Neural-network predictions for materials that may not exist

With an ML model of the study of a defect (r²SCAN, against HSE06's band edges), we obtain for H at an interstitial site in CaSnTe2 (calcium tin telluride) (P4/nmm) (remark: further charges may be stable) a defect's formation energy in mid-gap, under the growth that favours it of 1.74 eV.
Calculations on Pd replacing In in K2LiInAs2 (potassium lithium indium arsenide) (Cmce) (in the growth that favours it most) with ML-r²SCAN+rVV10 with HSE06 band edges (remark: further charges may be stable) yield a formation energy with Fermi level in mid gap of 1.54 eV.
Calculations on the O vacancy in BaZnOTe (Cmcm) (in the growth that favours it most) with ML-r²SCAN with HSE06 band edges (remark: further charges may be stable) yield a formation energy with Fermi level in mid gap of 1.26 eV.
Calculations on N replacing S in SiS (Pbcn) (in the growth that favours it most) with ML-r²SCAN+rVV10 with HSE06 band edges (remark: further charges may be stable) yield a formation energy with Fermi level in mid gap of 1.73 eV.
Calculations on Ta replacing Ca in CaMgGe2O6 (C2/c) (in the growth that favours it most) with ML-r²SCAN with HSE06 band edges (remark: further charges may be stable) yield a formation energy with Fermi level in mid gap of -0.08 eV.
Calculations on the O vacancy in Sn2O(SO4) (P-421c) (in the growth that favours it most) with ML-r²SCAN with HSE06 band edges (remark: further charges may be stable) yield a formation energy with Fermi level in mid gap of 0.83 eV.
Calculations on Ni at an interstitial site in TaON (P21/c) with an ML model of the study of a defect (r²SCAN, against HSE06's band edges) (remark: further charges may be stable) yield a defect's formation energy in mid-gap, under the growth that favours it of 1.94 eV.
With an ML model of the study of a defect (r²SCAN, against HSE06's band edges), we obtain for H at an interstitial site in BeSiAs2 (Pna21) (remark: further charges may be stable) a defect's formation energy in mid-gap, under the growth that favours it of 2.03 eV.
With ML-r²SCAN with HSE06 band edges, we obtain for Ga replacing Sn in ZnIn2SnP4 (zinc indium tin phosphide) (I-42m) (in the growth that favours it most) (remark: further charges may be stable) a formation energy with Fermi level in mid gap of 0.15 eV.
Calculations on P replacing S in DyCuS2 (dysprosium copper sulfide) (R-3m) with an ML model of the study of a defect (r²SCAN, against HSE06's band edges) (remark: further charges may be stable) yield a defect's formation energy in mid-gap, under the growth that favours it of 2.16 eV.
Calculations on W on Sn's site in BaSn2O3 (C2/c) (in the growth that favours it most) with ML-r²SCAN with HSE06 band edges (remark: further charges may be stable) yield a formation energy with Fermi level in mid gap of 3.21 eV.
With ML-r²SCAN+rVV10 with HSE06 band edges, we obtain for Br replacing S in WMoS4 (tungsten molybdenum sulfide) (P-3m1) (in the growth that favours it most) (remark: further charges may be stable) a formation energy with Fermi level in mid gap of 1.55 eV.
With an ML model of the study of a defect (r²SCAN, against HSE06's band edges), we obtain for Co at an interstitial site in ScSe2 (scandium selenide) (C2/m) (remark: further charges may be stable) a defect's formation energy in mid-gap, under the growth that favours it of 1.08 eV.
With ML-r²SCAN+rVV10 with HSE06 band edges, we obtain for antisite S on the Mo sublattice in Mo2SeS3 (Pm) (in the growth that favours it most) (remark: further charges may be stable) a formation energy with Fermi level in mid gap of 3.95 eV.
With ML-r²SCAN+rVV10 with HSE06 band edges, we obtain for the P vacancy in GaP (gallium phosphide) (F-43m) (in the growth that favours it most) (remark: further charges may be stable) a formation energy with Fermi level in mid gap of 2.86 eV.
Calculations on Pr on Cd's site in CdSbS2Cl (Pnma) (in the growth that favours it most) with ML-r²SCAN with HSE06 band edges (remark: further charges may be stable) yield a formation energy with Fermi level in mid gap of 0.61 eV.
Calculations on interstitial H in Cd3Se2S (Cc) with an ML model of the study of a defect (r²SCAN+rVV10, against HSE06's band edges) (remark: further charges may be stable) yield a defect's formation energy in mid-gap, under the growth that favours it of 1.28 eV.
With an ML model of the study of a defect (r²SCAN+rVV10, against HSE06's band edges), we obtain for Ga at an interstitial site in CsV4S8 (cesium vanadium sulfide) (C2) (remark: further charges may be stable) a defect's formation energy in mid-gap, under the growth that favours it of 1.08 eV.
Calculations on the S vacancy in YBiS3 (yttrium bismuth sulfide) (P21/m) (in the growth that favours it most) with ML-r²SCAN+rVV10 with HSE06 band edges (remark: further charges may be stable) yield a formation energy with Fermi level in mid gap of 1.12 eV.
Calculations on O vacancy in La2AcWO6Cl3 (P21/m) with an ML model of the study of a defect (r²SCAN+rVV10, against HSE06's band edges) (remark: further charges may be stable) yield a defect's formation energy in mid-gap, under the growth that favours it of -0.23 eV.
With ML-r²SCAN with HSE06 band edges, we obtain for S vacancy in Cd4OS3 (Pmn21) (in the growth that favours it most) (remark: further charges may be stable) a formation energy with Fermi level in mid gap of 0.24 eV.
Calculations on Cu replacing Ba in BaLaAuTeSe2 (Cmcm) (in the growth that favours it most) with ML-r²SCAN+rVV10 with HSE06 band edges (remark: further charges may be stable) yield a formation energy with Fermi level in mid gap of 0.81 eV.
With an ML model of the study of a defect (r²SCAN, against HSE06's band edges), we obtain for Ti on Al's site in Na3Ca3AlP4 (P63mc) (remark: further charges may be stable) a defect's formation energy in mid-gap, under the growth that favours it of 0.40 eV.
With ML-r²SCAN with HSE06 band edges, we obtain for H replacing Al in Mg-Ti-Ir-Al compound MgTiIrAl (F-43m) (in the growth that favours it most) (remark: further charges may be stable) a formation energy with Fermi level in mid gap of 1.60 eV.
With ML-r²SCAN+rVV10 with HSE06 band edges, we obtain for Rh replacing Sn in Zr3Sn2Se8 (zirconium tin selenide) (C2/m) (in the growth that favours it most) (remark: further charges may be stable) a formation energy with Fermi level in mid gap of 1.05 eV.
Calculations on La on Ca's site in CaBi2Ta2O9 (Cmc21) (in the growth that favours it most) with ML-r²SCAN with HSE06 band edges (remark: further charges may be stable) yield a formation energy with Fermi level in mid gap of -0.69 eV.
With an ML model of the study of a defect (r²SCAN, against HSE06's band edges, with one trapped carrier's self-interaction removed), we obtain for Li replacing Mg in MgS (magnesium sulfide) (P63mc) (remark: further charges may be stable) a defect's formation energy in mid-gap, under the growth that favours it of 0.20 eV.
Calculations on H at an interstitial site in Cu2BeGeS4 (I-42m) with an ML model of the study of a defect (r²SCAN+rVV10, against HSE06's band edges) (remark: further charges may be stable) yield a defect's formation energy in mid-gap, under the growth that favours it of 1.98 eV.
With ML-r²SCAN with HSE06 band edges, we obtain for Br replacing O in CuVO3 (copper vanadium oxide) (R-3) (in the growth that favours it most) (remark: further charges may be stable) a formation energy with Fermi level in mid gap of 2.38 eV.
Calculations on antisite O on the N sublattice in Sr2O(SiN2) (R-3m) (in the growth that favours it most) with ML-r²SCAN with HSE06 band edges (remark: further charges may be stable) yield a formation energy with Fermi level in mid gap of 0.13 eV.
Calculations on Cr on In's site in In2SnO5 (Cmcm) (in the growth that favours it most) with ML-r²SCAN with HSE06 band edges (remark: further charges may be stable) yield a formation energy with Fermi level in mid gap of -0.06 eV.
Calculations on interstitial H in Cd3ZnTe4 (I-42m) with an ML model of the study of a defect (r²SCAN, against HSE06's band edges) (remark: further charges may be stable) yield a defect's formation energy in mid-gap, under the growth that favours it of 1.98 eV.